Estimates from a network trained on simulations for possibly hypothetical materials (not first-principles results):

Zn$_8$Ga$_2$Se$_{11}$ [P6$_3$mc]
functional: ML-r2SCAN
direction-averaged phonon thermal conductivity of the isotopically pure crystal at 300 K from the Boltzmann transport equation with r2SCAN: 7 W/m·K

ordered Hf$_{0.5}$Ti$_{0.5}$Co$_2$Si [P3m1]
functional: ML-r2SCAN
K$_0$: 200 GPa

Bi$_2$O$_3$/Nb$_2$O$_5$-doped TeO$_2$ glass (6.1 mol% Bi$_2$O$_3$ and 5 mol% Nb$_2$O$_5$)
functional: ML-r2SCAN
remark: a learned potential made the glass
ε$_s$: 25

Gd$_2$GaNbO$_7$ [Imma]
functional: ML-r2SCAN
remark: without LO-TO splitting
highest-frequency Γ mode without LO–TO splitting: 821 cm-1

Te$_{39}$As$_{33}$Sb$_{11}$Se$_{11}$Ge$_6$ glass
functional: ML-HSE06
remark: a learned potential made the glass
predicted E$_{gap}$ (excl. tail states): 1.5 eV

Y$_3$ZnS$_2$ [Immm], (100) facet
functional: ML-r²SCAN+D4
surface formation energy: 1.0 J/m²

Ru$_3$Pd$_4$ [C2/m], (40$\bar{1}$) facet
functional: an ML model of the study of adsorption in HSE06 (starting from r²SCAN's structures)
HSE06 ΔE$_{ads}$(O): 0.2 eV

C$_{16}$H$_{12}$O$_2$ [P2$_1$], (10$\bar{2}$) facet, from the bulk band edges
functional: ML-r2SCAN
ionization potential (IP): 5.4 eV

rock-salt LaBi(100)/rhombohedral Bi$_2$Se$_3$(0001)
functional: ML-r²SCAN+rVV10 with HSE06 band edges
remark: this method failed a lab check
electron barrier height: -0.9 eV

fcc Pt(111) on β-BaO$_2$H$_2$(001)
functional: ML-r²SCAN+rVV10
remark: this method failed a lab check
separation work: 1.0 J/m²

Fe$_{61}$B$_{26}$Co$_{13}$ glass
functional: ML-r2SCAN
remark: a learned potential made the glass; the modulus is about 15% above a fully relaxed glass's
Young modulus: 193 GPa

orthorhombic NbB(010)/orthorhombic Mg$_2$SiO$_4$(100)
functional: ML-r²SCAN+rVV10 with HSE06 band edges
remark: this method failed a lab check
electron barrier height: 1.8 eV

Pt$_2$Ti [I4/mmm], (101) facet
functional: ML-RPBE
CH$_3$ adsorption energy (RPBE): 0.7 eV

K(110) on ZrO2(101) (tetragonal zirconia structure)
functional: ML-r²SCAN+rVV10
remark: this method failed a lab check
ideal work of separation (W$_{sep}$): 0.4 J/m²

CrMnAs [P4/nmm]
functional: ML-r2SCAN
predicted band gap: 0.0 eV

Ti-terminated TiB$_2$(0001) (aluminium diboride type)/Cu$_3$Au(111) interface
functional: ML-r²SCAN+rVV10
remark: this method failed a lab check
ideal work of separation (W$_{sep}$): 4.3 J/m²

LiInGe [F$\bar{4}$3m], Pr replacing Li (PrLi), at the defect's most favorable μ limit
functional: ML-r²SCAN with HSE06 band edges
remark: further charges may be stable
formation energy with the Fermi level at midgap: 2.2 eV

Hg0.4375Cd0.5625Te/Hg0.375Cd0.625S0.3125Te0.6875 on CdTe(001)
functional: ML-HSE06 + SOC
remark: this method failed a lab check
CBO (Hg$_{0.375}$Cd$_{0.625}$S$_{0.3125}$Te$_{0.6875}$ − Hg$_{0.4375}$Cd$_{0.5625}$Te): -0.2 eV

Na$_2$TiH$_2$F$_8$ [P2$_1$/c]
functional: ML-r2SCAN
ΔE$_f$: -2.9 eV per atom

cubic HfRu(111) on half-Heusler TmNiSb(110)
functional: ML-r²SCAN+rVV10
remark: this method failed a lab check
separation work: 3.3 J/m²

amorphous In63Zn21Zr16 oxide
functional: ML-r2SCAN
remark: a learned potential made the glass
ε$_s$: 17

BeZnP$_4$ [C222$_1$], P vacancy (VP), at the defect's most favorable μ limit
functional: ML-r²SCAN with HSE06 band edges
remark: further charges may be stable
formation energy with the Fermi level at midgap: 2.2 eV

Hf5Au3N [P63/mcm]
functional: ML-r2SCAN
ΔE$_f$: -0.8 eV per atom

Hf3AlCrSi2Au [P4/mbm]
functional: ML-r2SCAN
ΔE$_f$: -0.6 eV per atom